ML estimates for known or invented materials (not first-principles results):

Calculations on VMo4Cr (space group P4/mmm) with ML-r2SCAN yield a localized surface plasmon resonance quality factor −ε$_1$/ε$_2$ at 633 nm of 0.02.